Machine-learning estimates for known or invented materials (not simulated directly):

When Nb2AlC on Si(111), with segregated O is calculated with ML-r²SCAN with HSE06 band edges (remark: this method failed a lab check), the electron barrier is 0.35 eV.
We ran ML-r²SCAN+rVV10 with HSE06 band edges on a S vacancy defect (VS) in GeS₂ (germanium disulphide) in C2/m, No. 12 (growth conditions most conducive to defect formation) (remark: further charges may be stable) and found that its formation energy with Fermi level in mid gap is 0.86 eV.